Machine-learning estimates, not calculations

Task: estimate the ML-estimated HSE06 result for the Te(Si)-P(C) associate in 4H-SiC.
Answer: binding energy (positive if they attract) (P_C(+1) + Te_Si(0) + e⁻ → P_C–Te_Si(0)) 0.5 eV